A fitted model's guesses for real and hypothetical materials (not first-principles results)

According to ML-r2SCAN+rVV10, amorphous zirconium niobium barium oxide (Nb/(Zr+Nb+Ba) = 0.35, Ba/(Zr+Nb+Ba) = 0.17) (remark: a learned potential made the glass) has a formation energy of -3.34 eV/atom.
According to ML-r2SCAN, CaSeZn2 in Cmcm has a plasma frequency of 3.77 eV.
At the ML-r2SCAN level, amorphous S-Ge-Se (11 at.% Ge and 7 at.% Se, balance S) (remark: a learned potential made the glass) shows a static dielectric constant of 5.08.
At the ML-RPBE level, ScMg3Au2(120) surface in Pmc2_1 shows an adsorption energy of CO by RPBE of -1.01 eV.
At the ML-r2SCAN+rVV10 with HSE06 band edges level, rhombohedral Al2O3 (0001) with a cubic La (100) overlayer (remark: this method failed a lab check) shows an electron barrier of 3.16 eV.
According to ML-r2SCAN, Co5CuSn5Au6 in P4/mmm has a shear modulus of 30.5 GPa.
According to ML-r2SCAN, CaBa4Cu in Pmma has a plasma frequency of 1.56 eV.
At the ML-r2SCAN level, the (111) surface of Sm4GeSi3 in Pmm2 shows a surface energy of 1.07 J/m².
At the ML-r2SCAN+rVV10 level, the (10-12) surface of RaGeO3 in P63/mmc shows a surface energy of 0.99 J/m².
At the ML-r2SCAN level, the (11-1) surface of LiInCo2Ni2Au6 in Cm shows a work function of 4.49 eV.
According to ML-r2SCAN+rVV10, bilayer GaGeTe (remark: this method failed a lab check) has a work of separation of 0.251 J/m².
According to ML-r2SCAN, Sr16Ge7PdO32 in P4_2/ncm has a static dielectric constant of 17.9.
According to ML-r2SCAN with HSE06 band edges, Ta on GaN(10-10) (remark: this method failed a lab check) has an electron barrier of 0.62 eV.
According to ML-r2SCAN+rVV10, Rb20Sn3GeBi16 in Cmme has a bulk modulus of 14.7 GPa.
According to ML-r2SCAN+rVV10 with HSE06 band edges, monolayer SnS on VN(100) (remark: this method failed a lab check) has an electron barrier of 0.60 eV.
According to ML-r2SCAN+rVV10, amorphous silicon titanium aluminum boron oxide (Ti/(Si+Ti+Al+B) = 0.22, Al/(Si+Ti+Al+B) = 0.22, B/(Si+Ti+Al+B) = 0.14) (remark: a learned potential made the glass) has a Young's modulus of 70 GPa.
At the ML-r2SCAN with hybrid band edges level, a-Tm2O3 on top of Si (remark: a learned potential made the glass; this method failed a lab check; 4f levels left out) shows an electron barrier of 1.60 eV.
At the ML-r2SCAN+rVV10 level, Co24TaSe50 in P-3m1 shows a formation energy of -0.33 eV per atom.
At the ML-r2SCAN with HSE06 band edges level, Tb replacing La in La3ZnAlS7 in P6_3 (in the growth that favours it most) (remark: further charges may be stable) shows a formation energy with Fermi level in mid gap of 0.25 eV.
According to ML-HSE06 + spin-orbit coupling, the In0.375Al0.3125Ga0.3125P/Ge heterojunction on Si0.6875Ge0.3125(001) (remark: this method failed a lab check) has an electron barrier from the first layer into the second of 0.00 eV.
According to ML-HSE06, MnBr2 in C2/m has an electronic permittivity of 3.68.
According to ML-r2SCAN with HSE06's shift, amorphous boron hafnium oxide (Hf/(B+Hf) = 0.42) (remark: a learned potential made the glass; this method failed a lab check) has an estimated Tauc gap of 6.09 eV.
According to ML-r2SCAN+rVV10 with HSE06 band edges, the PdTe2/PtSe2 monolayer contact (remark: this method failed a lab check) has an electron barrier of 0.75 eV.
At the ML-r2SCAN with HSE06 band edges level, the InGaAs2 (110)–YSi interface (remark: this method failed a lab check) shows an electron barrier of -0.18 eV.
At the ML-r2SCAN level, a neutral Bi vacancy in K4Ba4Bi4ZrGe3O24 in I-42m (Bi-rich) shows a formation energy of 8.23 eV.
According to ML-r2SCAN, the (110) surface of Ir2CuZn in P4/mmm has a surface energy of 1.99 J/m².
According to ML-r2SCAN+rVV10, CePoCl in P4/nmm (at 300 K) has an isotopically pure lattice thermal conductivity of 3.08 W/(m K).
At the ML-HSE06 + spin-orbit coupling level, the Zn0.5625Cd0.4375S0.125Se0.875/In0.3125Al0.6875As0.9375Sb0.0625 heterojunction on ZnTe(110) (remark: this method failed a lab check) shows an electron barrier from the first layer into the second of 0.38 eV.
At the ML-r2SCAN level, PdAuGa3 in Immm shows a plasma frequency of 6.44 eV.
According to ML-r2SCAN, the (20-21) surface of La14DyMgZr4Zn3 in P63/mmc has a surface energy of 0.91 J/m².
According to an ML model of a learned potential, amorphous Ga31Si15S47Se7 has a density of 3.05 g/cm³.
According to ML-r2SCAN, Ba2Au3Al in Pmm2 has a shear modulus of 15.0 GPa.